{"compound": "Zn3BeSe4", "space_group": "No. 160", "method": "ML-r2SCAN meta-GGA", "bulk modulus K [GPa]": 67}
{"compound": "Hf2V3Zn", "space_group": "R-3m", "method": "ML-r2SCAN meta-GGA", "bulk modulus K [GPa]": 117}
{"compound": "NaMgAlS3", "space_group": "Cc", "method": "ML-r2SCAN meta-GGA", "bulk modulus K [GPa]": 44.1}
{"compound": "CoCO4", "space_group": "P21", "method": "ML-r2SCAN+U", "bulk modulus K [GPa]": 27.3}
{"compound": "Ba3Sr3CaSnTe8", "space_group": "No. 164", "method": "ML-r2SCAN+rVV10", "bulk modulus K [GPa]": 36.5}
{"compound": "V3SnAsPd8", "space_group": "No. 1", "method": "ML-GGA-PBEsol", "bulk modulus K [GPa]": 182}
{"compound": "LaTi2O4N", "space_group": "Cmcm", "method": "ML-r2SCAN meta-GGA", "bulk modulus K [GPa]": 174}
{"compound": "La2MnIr4P3", "space_group": "P-4m2", "method": "ML-r2SCAN meta-GGA", "bulk modulus K [GPa]": 177}